Machine-learning estimates, not calculations

When N on Si's site next to interstitial F in 3C-SiC (F-43m) is calculated with ML-predicted HSE06 hybrid DFT, the E_bind ((N_Si–F_i)^0 formed from N_Si^+1 + F_i^-1, positive means attraction) is 1.32 eV.
We ran ML-predicted HSE06 hybrid DFT on As on Hf's site next to Sr on Hf's site in monoclinic HfO2 (P21/c) and found that its E_bind (neutral defects, positive means attraction) is 3.28 eV.